Surrogate-model predictions for real and hypothetical materials

When 1L BiOI contacted by V(110) is calculated with ML-r2SCAN+rVV10 with HSE06 band edges (remark: this method failed a lab check), the Schottky barrier height for electrons is -0.63 eV.